Properties predicted by machine learning for real and hypothetical materials.

Q: What does ML-r2SCAN+rVV10 give for amorphous Al56In21Zn14Sn9 oxide (remark: a learned potential made the glass)?
A: The energy of formation ΔEf is -2.5 eV/atom.

Task: estimate the ML-r2SCAN+rVV10 result for amorphous HfMgOxNy (Hf:Mg = 85:15, O:N = 79:21) (remark: a learned potential made the glass).
Answer: energy of formation ΔEf -3.2 eV/atom

Q: What does ML-r2SCAN+rVV10 give for amorphous La–Ge–W–Mg–O (17.4 at.% La, 8.2 at.% Ge, 6 at.% W, 3.9 at.% Mg and 64.5 at.% O) (remark: a learned potential made the glass)?
A: The energy of formation ΔEf is -3.0 eV/atom.

Task: estimate the ML-r2SCAN+rVV10 result for amorphous Hf0.48Sc0.28La0.24O1.74 (remark: a learned potential made the glass).
Answer: energy of formation ΔEf -3.8 eV/atom

Task: estimate the ML-r2SCAN+rVV10 result for amorphous H33N12Ta55 (2.741 g/cm3) (remark: a learned potential made the glass).
Answer: energy of formation ΔEf -0.1 eV/atom

Q: What does ML-DFT (r2SCAN) give for amorphous Fe33Co29Al9Zr29 (remark: a learned potential made the glass)?
A: The energy of formation ΔEf is -0.1 eV/atom.

Q: What does ML-r2SCAN+rVV10 give for amorphous Zr0.81Bi0.13Al0.06O1.905 (remark: a learned potential made the glass)?
A: The energy of formation ΔEf is -3.4 eV/atom.

Task: estimate the ML-r2SCAN+rVV10 result for amorphous Zn–La–O (24.2 at.% Zn, 20.6 at.% La and 55.2 at.% O) (remark: a learned potential made the glass).
Answer: energy of formation ΔEf -2.6 eV/atom